Estimates from a network trained on simulations for real and hypothetical materials (not first-principles results):

[ML-r2SCAN with HSE06's shift] Ti0.48Ta0.32Bi0.2O2.06 glass (remark: a learned potential made the glass; this method failed a lab check): predicted E_Tauc = 4.0 eV